Neural-network predictions for materials that may not exist (not first-principles results)

triclinic O4Rb4Si [P-1, No. 2] was studied in ML-DFT-HSE06, where its predicted band gap Eg equals 4.21 eV. amorphous Ga86La7Al7 oxide was studied in ML-DFT-r2SCAN (remark: a learned potential made the glass), where its predicted gap with tail states equals 3.29 eV. monolayer GaTe on Ru(0001) was studied in ML-r²SCAN+rVV10 with HSE06 band edges (remark: this method failed a lab check), where its Schottky barrier Φn equals 0.75 eV. Within ML-r²SCAN+rVV10, from the Fermi surface, orthorhombic CsNb2Po4 [Pnnm, No. 58] is found to have an average unscreened plasma frequency of 1.79 eV.